Estimated by a model fitted to DFT

TaAs(101)/TiB2(10-11) stack by ML-estimated r²SCAN+rVV10 => work of separation 2.69 J/m2
MgRh2O4(110)/LaOF(100) stack by ML-estimated r²SCAN+rVV10 => work of separation 2.36 J/m2
Co2Si(101)/MgTa2O6(101) stack by ML-estimated r²SCAN+rVV10 (remark: this method failed a lab check: work of separation) => work of separation 1.36 J/m2
Al5C3N(0001)/Rb2PtCl6(111) stack by ML-estimated r²SCAN+rVV10 => work of separation 0.52 J/m2
R-3m KDyS2(10-14) on F-43m NbFeSb(110) by ML-estimated r²SCAN+rVV10 => work of separation 1.15 J/m2
Nb3S4(10-10)/YMg(110) stack by ML-estimated r²SCAN+rVV10 => work of separation 2.25 J/m2
Cu(100)/VFeSb(110) stack by ML-estimated r²SCAN+rVV10 (remark: this method failed a lab check: work of separation) => work of separation 2.9 J/m2
Ni2In3(0001)/TaN(10-10) (P-6m2) stack by ML-estimated r²SCAN+rVV10 => work of separation 1.23 J/m2
Hf(0001) on top of MgCO3(10−14) by ML-estimated r²SCAN+rVV10 (remark: this method failed a lab check: a work of adhesion's change between two substrates) => work of separation 0.91 J/m2
ThNi2(10-10)/LaSn3(110) stack by ML-estimated r²SCAN+rVV10 => work of separation 3.08 J/m2
ZrGe2(001)/Ag(110) stack by ML-estimated r²SCAN+rVV10 => work of separation 1.67 J/m2
ScNbO4(110)/InGaAs2(100) [zincblende (110)] stack by ML-estimated r²SCAN+rVV10 => work of separation 0.48 J/m2
P63mc MoN(10-10) on R-3m LaCuO2(01-12) by ML-estimated r²SCAN+rVV10 (remark: this method failed a lab check: work of separation) => work of separation 1.35 J/m2
t-ZrO2(101)/AgI(110) stack by ML-estimated r²SCAN+rVV10 => work of separation 0.4 J/m2
ZrSi(010)/KHoS2(10-14) stack by ML-estimated r²SCAN+rVV10 (remark: this method failed a lab check: work of separation) => work of separation 0.7 J/m2
IrGe(011)/ScAs(100) stack by ML-estimated r²SCAN+rVV10 => work of separation 1.37 J/m2
Ni3Si(100)/TaGe2(10-10) stack by ML-estimated r²SCAN+rVV10 => work of separation 4.09 J/m2
tetragonal BaTiO3(100)/CaZrO3(010) stack by ML-estimated r²SCAN+rVV10 => work of separation 2.94 J/m2
Ag2F(10-10)/CuTe(001) stack by ML-estimated r²SCAN+rVV10 => work of separation 0.65 J/m2
LaBi(100)/FeCo(110) stack by ML-estimated r²SCAN+rVV10 => work of separation 2.09 J/m2
YbIn(110)/ScN(100) stack by ML-estimated r²SCAN+rVV10 (remark: this method failed a lab check: work of separation) => work of separation 1.39 J/m2
SrBiO3(10-1)/B6As(10-11) stack by ML-estimated r²SCAN+rVV10 => work of separation 3.7 J/m2
Pbca PdSe2(001) on I-42d MgSiAs2(001) by ML-estimated r²SCAN+rVV10 => work of separation 0.58 J/m2
Ga(010) on top of Pd2Si(10−11) by ML-estimated r²SCAN+rVV10 (remark: this method has passed no lab check, and failed one on pairs that react) => work of separation 2.42 J/m2